compound, functional, remark, result
amorphous Sb50Al36Sc14 oxynitride with 23% N, ML-r2SCAN, a learned potential made the glass, predicted energy gap including band tails 2.38 eV
amorphous Al18Bi10.9Si6.7Nb6.3O29N29, ML-r2SCAN, a learned potential made the glass, zero-frequency dielectric constant 16.5
CsPbF3(100)/Si2N2O(100) heterostructure, ML-r2SCAN+rVV10 with HSE06 band edges, -, VBO (CsPbF3 − Si2N2O) 3.17 eV
amorphous Si47Sc32Al21 oxynitride with 21% N, ML-HSE06, a learned potential made the glass, predicted energy gap including band tails 4.42 eV